Estimated by a model fitted to DFT

Compound	Space group	Case	Theory	Remark	Result
h-BN	P63/mmc	Mn on B's site next to Si on B's site	ML-predicted HSE06 hybrid DFT	shallow levels aren't counted	ε(+/0) − Ev 2.11 eV
monoclinic GaInO4Zn	P2/m	hafnium–silicon complex (HfIn–SiO), ordered alloy	estimated HSE06 hybrid DFT	shallow levels aren't counted	ε(3+/+) − Ev 1.58 eV
Si-I	-	silver–nitrogen complex (Ag_Si–N_i)	ML-HSE06 hybrid DFT	shallow levels aren't counted	ε(0/-) − Ev 0.78 eV
rutile SnO2	P42/mnm	Ag on Sn's site next to C on O's site	ML-estimated HSE06 hybrid DFT	shallow levels aren't counted	ε(2+/+) − Ev 2.08 eV
w-AlN	-	beryllium–lanthanum complex (BeAl–LaAl)	ML-estimated HSE06 hybrid DFT	shallow levels aren't counted	ε(2+/+) − Ev 0.11 eV
hafnon (HfO4Si)	-	fluorine–scandium complex (FO–ScHf)	estimated HSE06 hybrid DFT	shallow levels aren't counted	ε(0/2-) − Ev 5.96 eV
α-Al2O3	-	cobalt–fluorine complex (Co_i–F_i)	estimated HSE06 hybrid DFT	shallow levels aren't counted	ε(3+/2+) − Ev 0.29 eV
orthorhombic N2OSi2	Cmc2_1	beryllium–sodium complex (BeSi–NaSi)	ML-HSE06 hybrid DFT	shallow levels aren't counted	ε(2-/3-) − Ev 2.98 eV
diamond-cubic Ge	-	oxygen–silicon complex (OGe–SiGe)	ML-estimated HSE06 hybrid DFT	shallow levels aren't counted	ε(+/0) − Ev 0.22 eV
2H-MoS2	P63/mmc	Sn on Mo's site next to W on Mo's site	estimated HSE06 hybrid DFT	shallow levels aren't counted	ε(0/-) − Ev 0.18 eV
wurtzite GaN	P6_3mc	manganese–zinc complex (MnGa–ZnGa)	ML-estimated HSE06 hybrid DFT	shallow levels aren't counted	ε(-/2-) − Ev 2.28 eV
β-Ga2O3	-	nitrogen–oxygen complex (N_O–O_i)	ML-predicted HSE06 hybrid DFT	shallow levels aren't counted	ε(4+/3+) − Ev 0.55 eV
monoclinic HfO2	-	arsenic–copper complex (AsO–CuHf)	surrogate HSE06 hybrid DFT	shallow levels aren't counted	ε(2-/3-) − Ev 3.52 eV
m-O2Zr	-	cadmium–molybdenum complex (CdZr–MoZr)	surrogate HSE06 hybrid DFT	shallow levels aren't counted	ε(+/0) − Ev 0.79 eV
wurtzite OZn	P6_3mc	iron–cobalt complex (Fe_Zn–Co_i)	ML-estimated HSE06 hybrid DFT	shallow levels aren't counted	ε(2+/+) − Ev 1.3 eV
zinc-blende Si0.5Ge0.5	-	phosphorus-on-silicon substitution complexed with a vanadium-on-silicon substitution, ordered alloy	ML-estimated HSE06 hybrid DFT	shallow levels aren't counted	ε(+/0) − Ev 0.33 eV
A-type La2O3	-	carbon–lutetium complex (CLa–LuLa)	estimated HSE06 hybrid DFT	shallow levels aren't counted	ε(+/3-) − Ev 4.04 eV
CuAu-I ordered In0.5Ga0.5As	-	carbon–carbon complex (CIn–CIn), ordered alloy	ML-HSE06 hybrid DFT	shallow levels aren't counted	ε(+/0) − Ev 0.56 eV
rutile TiO2	P42/mnm	interstitial Cu next to interstitial O	ML-HSE06 hybrid DFT	shallow levels aren't counted	ε(4+/3+) − Ev 0.48 eV
zinc-blende AsGa	F-43m	gallium–strontium complex (GaAs–SrGa)	ML-estimated HSE06 hybrid DFT	shallow levels aren't counted	ε(-/2-) − Ev 1.07 eV
beta-N4Si3	-	lithium–hydrogen complex (Li_Si–H_i)	ML-estimated HSE06 hybrid DFT	shallow levels aren't counted	ε(+/0) − Ev 0.24 eV
monoclinic ordered Hf0.5Zr0.5O2	Pc	fluorine–rhenium complex (FO–ReZr), ordered alloy	estimated HSE06 hybrid DFT	shallow levels aren't counted	ε(4+/3+) − Ev 2.29 eV
2H-S2W	-	arsenic–lanthanum complex (AsS–LaW)	ML-HSE06 hybrid DFT	shallow levels aren't counted	ε(2-/3-) − Ev 1.49 eV
cubic AlAs	-	gallium–titanium complex (GaAl–TiAl)	ML-HSE06 hybrid DFT	shallow levels aren't counted	ε(+/0) − Ev 1.02 eV
cubic Sc2O3	-	Ge on Sc's site next to Na on Sc's site	surrogate HSE06 hybrid DFT	shallow levels aren't counted	ε(+/-) − Ev 1.02 eV
rhombohedral perovskite AlLaO3	-	vacancy–potassium complex (v_La–K_i)	ML-estimated HSE06 hybrid DFT	shallow levels aren't counted	ε(2+/+) − Ev 0.09 eV
wurtzite BeO	P63mc	Zn on Be's site next to interstitial F	estimated HSE06 hybrid DFT	shallow levels aren't counted	ε(+/0) − Ev 1.27 eV
zinc-blende GaP	-	hafnium–titanium complex (HfGa–TiGa)	ML-HSE06 hybrid DFT	shallow levels aren't counted	ε(2+/+) − Ev 0.63 eV
2H-WSe2	P63/mmc	Sc on W's site next to Sc on W's site	estimated HSE06 hybrid DFT	shallow levels aren't counted	ε(0/-) − Ev 0.38 eV
cubic MgO	Fm-3m	chlorine–vacancy complex (ClO–VMg)	surrogate HSE06 hybrid DFT	shallow levels aren't counted	ε(0/-) − Ev 0.86 eV
zinc-blende InP	F-43m	phosphorus–fluorine complex (P_In–F_i)	ML-estimated HSE06 hybrid DFT	shallow levels aren't counted	ε(+/-) − Ev 1.24 eV
rutile GeO2	-	nitrogen–tellurium complex (NO–TeO)	estimated HSE06 hybrid DFT	shallow levels aren't counted	ε(0/-) − Ev 2.39 eV